None of the values below was calculated or measured; each is a machine-learned estimate of what the named method would yield. Some random noise has been added.

As for copper (001) on TiO2-terminated barium titanate (001) with 10.1 H atoms per square nanometre where the two meet (remark: this method failed a lab check: a work of adhesion's change between two substrates), the work of separation with ML-estimated r²SCAN+rVV10 comes out at 1.1 J/m².
In ML-estimated HSE06, the E_bind (> 0 is attractive) for neutral defects associated with a defect pair of Bi substituting for W and a Zn interstitial defect in 2H-tungsten(IV) selenide is 2.5 eV.
The predicted segregation energy per dopant atom for one Au atom in an interstitial position at the junction of a-Y₂O₃ and silicon (001) (remark: an idealized interface; a learned potential made the glass), using ML-estimated r2SCAN, is -0.7 eV.
ML-estimated r2SCAN segregation energy (best interface site versus semiconductor bulk, negative values favour pile-up) for an interface between Ti₃Rh₅ (relaxed from COD 1523696) and SiGe (110) containing interstitial Ni (remark: an idealized interface): about -1.6 eV.
This section concerns bismuth (0001) deposited over F at a coverage of 2.29 ML on Al-terminated vanadium aluminum carbide (0001) (remark: not checked against measurements), whose relaxed separation work in ML-estimated r2SCAN is 0.12 J/m².
Note on a layer of CuZn (110) on a substrate of zirconium nitride (001) with 6.4e14 Mn atoms per square centimetre sandwiched between them (remark: not checked against measurements): relaxed adhesion energy (work per area to split the interface, minimized over which surface keeps the impurity) with ML-estimated r2SCAN is 2.9 J/m².
For a silver–chlorine defect pair (Ag<sub>i</sub>–Cl<sub>i</sub>) in rutile SnO<sub>2</sub>, the E<sub>bind</sub> for neutral defects (energy cost of separating the pair) at the ML-estimated HSE06 level of theory is 1.4 eV.
Note that the ML-estimated HSE06 E_bind (positive = bound) for neutral pair from neutral constituents for Be on In's site next to interstitial Au in CuAu-I ordered InGaAs2 (P-4m2, an ordered alloy) is 0.89 eV.
For F_Se–Sb_Se in 2H-tungsten diselenide, the ML-estimated HSE06 association energy (neutral defects, > 0 is attractive) is 1.24 eV.
ML-estimated HSE06 neutral-interstitial binding energy for the S_i defect trapped by a dopant-vacancy complex of composition GeV in diamond cubic Si (Fd-3m): 5.6 eV.
The ML-estimated HSE06 complex binding energy (neutral defects, positive means attraction) for the Sb–Ba complex (Sb_Sn–Ba_Sn) in cassiterite (SnO2) is 3.0 eV.
